Output of a DFT surrogate for possibly hypothetical materials (not simulated directly).

We ran ML-DFT (r2SCAN) on MnTeS (F-43m) and found that its largest sphere-integrated spin magnetisation is 3.26 μ_B.

When Ca<sub>2</sub>Co<sub>3</sub>Si (P6<sub>3</sub>/mmc) is calculated with ML-DFT (r2SCAN), the largest sphere-integrated spin magnetisation is 1.79 μ_B.

When V7CrFeNi14Pd14W7 (P1) is calculated with ML-DFT (r2SCAN), the largest sphere-integrated spin magnetisation is 2.87 μ_B.

We ran ML-DFT (r2SCAN) on Ca<sub>9</sub>Mg<sub>6</sub>CoPd<sub>18</sub>Pt (Cmmm) and found that its largest sphere-integrated spin magnetisation is 2.21 μ_B.

When Sr<sub>2</sub>NiCoO<sub>2</sub>S<sub>2</sub> (P3m1) is calculated with ML-DFT (r2SCAN), the largest sphere-integrated spin magnetisation is 2.14 μ_B.

When VCoRu<sub>9</sub>Pt (P3m1) is calculated with ML-DFT (r2SCAN), the largest sphere-integrated spin magnetisation is 1.66 μ_B.

We ran ML-DFT (r2SCAN) on TaRu6Al5 (Cmmm) and found that its largest sphere-integrated spin magnetisation is 0.33 μ_B.

When MgCoB<sub>4</sub> (Cmmm) is calculated with ML-DFT (r2SCAN), the largest sphere-integrated spin magnetisation is 0.70 μ_B.

We ran ML-DFT (r2SCAN) on Fe<sub>4</sub>Co<sub>3</sub>Si (Fmm2) and found that its largest sphere-integrated spin magnetisation is 2.85 μ_B.

When Rb<sub>2</sub>MnCr<sub>2</sub>Se<sub>6</sub> (P-1) is calculated with ML-DFT (r2SCAN), the largest sphere-integrated spin magnetisation is 3.46 μ_B.

When Ca<sub>4</sub>MnO<sub>4</sub> (P-1) is calculated with ML-DFT (r2SCAN), the largest sphere-integrated spin magnetisation is 3.89 μ_B.

When Ca<sub>5</sub>Mn<sub>4</sub>N<sub>2</sub>Cl<sub>21</sub> (C2) is calculated with ML-r2SCAN+U, the largest sphere-integrated spin magnetisation is 3.65 μ_B.

We ran ML-r2SCAN+U on CsNiFeF6 (P-1) and found that its largest sphere-integrated spin magnetisation is 4.02 μ_B.

When MgMnRhP2 (I-4m2) is calculated with ML-DFT (r2SCAN), the largest sphere-integrated spin magnetisation is 3.09 μ_B.

When La<sub>2</sub>Ta<sub>5</sub>GeIr<sub>6</sub>Pd<sub>3</sub> (P3m1) is calculated with ML-DFT (r2SCAN), the largest sphere-integrated spin magnetisation is 0.23 μ_B.

We ran ML-DFT (r2SCAN) on Fe<sub>12</sub>Ga<sub>3</sub>Sn (P-1) and found that its largest sphere-integrated spin magnetisation is 2.87 μ_B.

We ran ML-DFT (r2SCAN) on Co<sub>4</sub>Li<sub>5</sub> (I4/mmm) and found that its largest sphere-integrated spin magnetisation is 1.89 μ_B.

We ran ML-r2SCAN+U on MnScF<sub>3</sub> (Ama2) and found that its largest sphere-integrated spin magnetisation is 4.16 μ_B.

When Sr<sub>11</sub>Co<sub>4</sub>Ga<sub>9</sub> (Cmmm) is calculated with ML-DFT (r2SCAN), the largest sphere-integrated spin magnetisation is 1.70 μ_B.

When KCrTeO6 (P21/c) is calculated with ML-r2SCAN+U, the largest sphere-integrated spin magnetisation is 0.89 μ_B.

We ran ML-DFT (r2SCAN) on Ca<sub>2</sub>FeNi<sub>2</sub> (P-6) and found that its largest sphere-integrated spin magnetisation is 2.86 μ_B.

We ran ML-DFT (r2SCAN) on ZrCrSi (P4/nmm) and found that its largest sphere-integrated spin magnetisation is 2.78 μ_B.

When Mn4P6N12O (P1) is calculated with ML-DFT (r2SCAN), the largest sphere-integrated spin magnetisation is 4.04 μ_B.

When Li<sub>3</sub>VFePO<sub>8</sub> (P-1) is calculated with ML-r2SCAN+U, the largest sphere-integrated spin magnetisation is 3.97 μ_B.